Surrogate-model predictions

V (110) (Im-3m)/RhF3 (10-14) (R-3c)
functional: ML-r2SCAN+rVV10
remark: this method failed a lab check: work of separation
work of separation: 5.72 J m-2